# A fitted model's guesses for possibly hypothetical materials (not calculations)

amorphous Cu38Al33Co15B14 by ML-r2SCAN meta-GGA (remark: a learned potential made the glass) -> density (d) 6.13 g/cc
amorphous Te0.51Si0.41Ge0.08 by ML-r²SCAN+rVV10 (remark: a learned potential made the glass) -> density (d) 4.28 g/cc
amorphous Zn49Ge26Si25 oxide by ML-r²SCAN+rVV10 (remark: a learned potential made the glass) -> density (d) 4.24 g/cc
amorphous Pb0.68Bi0.16Te0.16O1.24 by ML-r²SCAN+rVV10 (remark: a learned potential made the glass) -> density (d) 7.79 g/cc
amorphous hafnium aluminum zirconium oxynitride (Hf0.41Al0.34Zr0.25O1.156N0.449) by ML-r²SCAN+rVV10 (remark: a learned potential made the glass) -> density (d) 6.85 g/cc
amorphous Si49Ge22S29 by ML-r²SCAN+rVV10 (remark: a learned potential made the glass) -> density (d) 3.07 g/cc
amorphous Sn21In18Se46Te15 by ML-r²SCAN+rVV10 (remark: a learned potential made the glass) -> density (d) 5.57 g/cc
amorphous Te0.48Ge0.38Se0.14 by ML-r²SCAN+rVV10 (remark: a learned potential made the glass) -> density (d) 5.21 g/cc
amorphous Co0.4Ni0.23Al0.19Zr0.18 by ML-r2SCAN meta-GGA (remark: a learned potential made the glass) -> density (d) 7.30 g/cc
amorphous Te0.57Ge0.3S0.13 by ML-r²SCAN+rVV10 (remark: a learned potential made the glass) -> density (d) 5.00 g/cc
amorphous Se0.66As0.16Bi0.11P0.07 by ML-r²SCAN+rVV10 (remark: a learned potential made the glass) -> density (d) 4.67 g/cc
amorphous Si62Al38 oxynitride with 64% N by ML-r²SCAN+rVV10 (remark: a learned potential made the glass) -> density (d) 2.98 g/cc
amorphous tungsten zirconium oxynitride (W0.88Zr0.12O1.293N1.058) by ML-r²SCAN+rVV10 (remark: a learned potential made the glass) -> density (d) 7.66 g/cc
amorphous Ti49Ge29Au13W9 oxide by ML-r²SCAN+rVV10 (remark: a learned potential made the glass) -> density (d) 4.83 g/cc
amorphous Si80Ba17B3 oxide by ML-r²SCAN+rVV10 (remark: a learned potential made the glass) -> density (d) 2.91 g/cc
amorphous Te0.56Bi0.44 by ML-r²SCAN+rVV10 (remark: a learned potential made the glass) -> density (d) 6.79 g/cc
amorphous Ta0.64Hf0.22Zr0.14O2.32 by ML-r²SCAN+rVV10 (remark: a learned potential made the glass) -> density (d) 7.75 g/cc
amorphous Hf0.6La0.26Sr0.14O1.73 by ML-r²SCAN+rVV10 (remark: a learned potential made the glass) -> density (d) 7.76 g/cc
amorphous Ga0.41Si0.29Ge0.23Se0.07 by ML-r²SCAN+rVV10 (remark: a learned potential made the glass) -> density (d) 4.74 g/cc
amorphous Ga60B40 oxide by ML-r²SCAN+rVV10 (remark: a learned potential made the glass) -> density (d) 3.99 g/cc
amorphous Hf0.57Sr0.25Si0.14Zr0.04O1.75 by ML-r²SCAN+rVV10 (remark: a learned potential made the glass) -> density (d) 6.94 g/cc
amorphous Pd89Ta11 oxide by ML-r²SCAN+rVV10 (remark: a learned potential made the glass) -> density (d) 6.36 g/cc
amorphous Ni0.67Al0.22Hf0.11 by ML-r2SCAN meta-GGA (remark: a learned potential made the glass) -> density (d) 8.75 g/cc
amorphous N0.56W0.36Ir0.08 by ML-r2SCAN meta-GGA (remark: a learned potential made the glass) -> density (d) 12.63 g/cc